Estimates for ideal, clean interfaces

Calculations on the fcc Cu(110)/tetragonal FePd(001) interface with ML-predicted r2SCAN+rVV10 yield a separation work of 3.54 J/m2.
With ML-predicted r2SCAN+rVV10, we obtain for the rutile RuO2(100)/perovskite KMgH3(110) interface (remark: this method failed a lab check: work of separation) a separation work of 2.22 J/m2.